{"compound": "orthorhombic C₂H₆RbN₄O₄P", "space_group": "#22", "method": "ML-r2SCAN+rVV10", "remark": "without LO-TO splitting", "highest zone-center phonon frequency [cm⁻¹]": 3483}
{"compound": "tetragonal K₃As₈P₄F₃₉", "space_group": "#82", "method": "ML-r2SCAN", "remark": "without LO-TO splitting", "highest zone-center phonon frequency [cm⁻¹]": 889}
{"compound": "cubic Ga₅Sc₃O₁₂", "space_group": "#230", "method": "ML-r2SCANh", "remark": "without LO-TO splitting", "highest zone-center phonon frequency [cm⁻¹]": 794}
{"compound": "tetragonal ScAsHf₂O₈", "space_group": "#115", "method": "ML-r2SCAN", "remark": "without LO-TO splitting", "highest zone-center phonon frequency [cm⁻¹]": 775}
{"compound": "monoclinic RuNiYO₆", "space_group": "#5", "method": "ML-r2SCAN+U", "remark": "without LO-TO splitting", "highest zone-center phonon frequency [cm⁻¹]": 730}
{"compound": "tetragonal ZnSrNF", "space_group": "#129", "method": "ML-r2SCAN", "remark": "without LO-TO splitting", "highest zone-center phonon frequency [cm⁻¹]": 537}
{"compound": "triclinic Cu₃Ti₃Ca₄As₄O₂₂", "space_group": "#2", "method": "ML-r2SCAN", "remark": "without LO-TO splitting", "highest zone-center phonon frequency [cm⁻¹]": 865}
{"compound": "VMnO₃-I", "method": "ML-r2SCAN+U", "remark": "without LO-TO splitting", "highest zone-center phonon frequency [cm⁻¹]": 690}
{"compound": "monoclinic Al₂Ba₃P₄", "space_group": "#15", "method": "ML-r2SCAN", "remark": "without LO-TO splitting", "highest zone-center phonon frequency [cm⁻¹]": 407}
{"compound": "orthorhombic CdLaB₅O₁₀", "space_group": "#62", "method": "ML-r2SCAN", "remark": "without LO-TO splitting", "highest zone-center phonon frequency [cm⁻¹]": 1431}
{"compound": "orthorhombic Cd₄Ca₇SrS₁₂", "space_group": "#70", "method": "ML-r2SCAN+rVV10", "remark": "without LO-TO splitting", "highest zone-center phonon frequency [cm⁻¹]": 320}
{"compound": "rhombohedral Ba₆K₆GeSe₂O₁₄", "space_group": "#166", "method": "ML-r2SCAN", "remark": "without LO-TO splitting", "highest zone-center phonon frequency [cm⁻¹]": 676}